Estimates, from a fitted model

# ML-estimated bandgap [eV]; ML-estimated Young's modulus [GPa]; ML-estimated Debye temperature [K]
Lu<sub>2</sub>HgSe<sub>4</sub> 1.27, 56, 169
Al<sub>0.05</sub>In<sub>0.95</sub>As 0.52, 71, 246
Bi<sub>2</sub>SO<sub>10</sub>V<sub>2</sub> 2.30, 90, 328
ScKTe2 1.67, 49, 211
RbPt2Se3 1.37, 32, 144
H<sub>14</sub>NiO<sub>11</sub>Se 4.57, 32, 365
Ca<sub>3</sub>Mn<sub>1.2</sub>Ru<sub>0.8</sub>O<sub>7</sub> 1.02, 170, 504
Sn3S2 0.91, 45, 209